crystal & space group & case & theory & result \\
\hline
CaPbCu2F8 & P4/mcc & - & ML-DFT-HSE06 & electronic zero-frequency reflectivity R(0) 0.0529 \\
Ba2LiThSnO7 & Amm2 & - & ML-r²SCAN shifted to the HSE06 gap & α at 589 nm (direct transitions only) 0.0 per μm \\
Ba10(PO4)6S & P-3 & - & ML-DFT-r2SCAN & hole eff. mass (ab plane) 15.5 mₑ \\
NbCoNiGa & C2/m & - & ML-DFT-r2SCAN & elastic tensor component C44 99.0 GPa \\
AgY(SO4)2 & R-3 & - & ML-r²SCAN shifted to the HSE06 gap & n(E ⊥ c) at 589 nm 1.70 \\
Sr3Sc2Ag4 & C2/m & - & ML-DFT-r2SCAN & reflectance at a wavelength of 650 nm 59.9 % \\
Ag3Au4Zn4 & Immm & - & ML-DFT-r2SCAN & formation energy with SOC -0.14 eV/atom \\
Ag2CaGeS4 & Pmn21 & - & ML-DFT-r2SCAN & pressure derivative of the band gap 38 meV/GPa \\
VZnNi & P4/nmm & - & ML-DFT-r2SCAN & elastic tensor component C11 251 GPa \\
Pd3Si & Pm-3m & - & ML-DFT-r2SCAN & longitudinal elastic wave velocity (v_l) 5.21 km/s \\
CuZnOS & P4_12_12 & - & ML-r²SCAN shifted to the HSE06 gap & Abbe number 6.3 \\
ScSn2Rh9 & R-3m & - & ML-DFT-r2SCAN & largest principal plasma frequency 3.84 eV \\
YBiO3 & Cm & - & ML-r²SCAN and HSE06 & largest energy harvesting figure of merit e_31,f²/ε 14.06 GPa \\
P2_1/m TiS3 (001) covered by Pm-3m RbGeI3 (110) & - & - & ML-r²SCAN+rVV10 with HSE06 band edges & conduction band offset of the film with respect to the substrate 0.16 eV \\
Cd9Hg3Se8SO3 & P-31m & at 300 K & ML-r²SCAN+rVV10 & lattice heat conductivity 0.74 W/(m K) \\
Zr2Ge3Si & Pmma & - & ML-DFT-r2SCAN & Young modulus 204 GPa \\